These calculated values have been blurred a little, so none is exact

Crystal	Space group	System	Functional	Remark	-5/-6 ionization level above the VBM [eV]
HfO2	Pca21	N in place of one O atom next to Ti in place of one Hf atom	approximate HSE06	some electrons of N_O–Ti_Hf(-6) may be the host's own; N_O–Ti_Hf(-6) may not be converged	5.81